BaSn2Si2O7 (Cmce); ML-hybrid DFT (HSE06); predicted band gap: 3.77 eV
Ca2SO5 (C2); ML-DFT (r2SCAN); static dielectric constant: 7.2